Ga3Co36SnSb8 in P-3c1 / ML-DFT-r2SCAN / estimated band gap: 0.0 eV
Ag5Tl3 in P6_3/mcm / ML-DFT-r2SCAN / estimated band gap: 0.0 eV
Cu3MgFe8Se16 in R3m / ML-DFT-r2SCAN / estimated band gap: 0.0 eV
Sr7Zn8RuO8S8 in P1 / ML-r2SCAN+rVV10 / estimated band gap: 1.1 eV
Rb2Sr2ZrI6Br4 in Cm / ML-r2SCAN+rVV10 / estimated band gap: 2.4 eV
La32MgGe7Bi16 in I-4 / ML-DFT-r2SCAN / estimated band gap: 0.0 eV
Sr2MgGa6B4O18 in Cm / ML-DFT-r2SCAN / estimated band gap: 4.3 eV
MnCdZn14Ge16As24P8 in P1 / ML-DFT-r2SCAN / estimated band gap: 0.8 eV